Estimated by a model fitted to DFT

- C (Fd-3m), 0 state of substitutional Sb on the C sublattice diffusing with a C vacancy, diamond-cubic: ML-HSE06 long-range migration barrier 10.22 eV
- Cu (Fm-3m), Cr migration by the vacancy mechanism, fcc, on Cu's site, paired with a vacancy of Cu: ML-predicted r2SCAN long-range migration barrier 0.74 eV
- BAs (F-43m), H interstitial in the -1 charge state, zinc-blende: surrogate r2SCAN migration energy 1.14 eV
- SiC (F-43m), interstitially diffusing Mg in charge state +2, 3C: surrogate r2SCAN activation energy for migration 2.54 eV
- TiO2 (I41/amd), interstitial Mn atom with charge +2, anatase: estimated r2SCAN energy barrier for diffusion (excluding formation) 0.76 eV
- ZnO, 0 state of Ru interstitial, wurtzite: estimated HSE06 long-range migration barrier 1.27 eV
- TaN, Co on the N site paired with a N vacancy, WC-type: ML-r2SCAN long-range migration barrier 4.85 eV
- ZnSe (F-43m), interstitial Cr diffusion, zinc-blende, charge +1: ML-estimated r2SCAN migration enthalpy 0.49 eV
- ZrO2 (P42/nmc), Ru in interstitial configuration [0], tetragonal: surrogate r2SCAN migration barrier 1.5 eV
- In0.5Ga0.5As, with In and Ga in alternate (001) planes (the real alloy is mostly random), vacancy-mediated F_As (V_As partner) in the +3 charge state: ML-HSE06 long-range migration barrier 2.28 eV
- NiSi, vacancy-mediated H_Ni (V_Ni partner), orthorhombic: ML-predicted r2SCAN migration enthalpy 1.46 eV
- wurtzite GaN, Br_N–V_N pair with charge +3: ML-HSE06 energy barrier for diffusion (excluding formation) 4.07 eV